# Learned estimates of DFT results for materials that may not exist (not first-principles results)

ML-r2SCAN+rVV10 with HSE06 band edges run on copper germanium telluride (010) (Imm2)/aluminum carbide (0001) (R-3m) interface (remark: this method failed a lab check) finished: n-type Schottky barrier = 1.41 eV
ML-r2SCAN+rVV10 with HSE06 band edges run on P63/mmc Pr(0001) on P42/mnm MgSb2O6(001) (remark: this method failed a lab check; 4f levels left out) finished: n-type Schottky barrier = -0.05 eV
ML-r2SCAN+rVV10 with HSE06 band edges run on antimony (01-15) (R-3m)/germanium difluoride (011) (P212121) interface (remark: this method failed a lab check) finished: n-type Schottky barrier = 2.30 eV
ML-r2SCAN+rVV10 with HSE06 band edges run on ruthenium aluminide (100) (Pm-3m)/zinc cyanamide (110) (I-42d) interface (remark: this method failed a lab check) finished: n-type Schottky barrier = 2.55 eV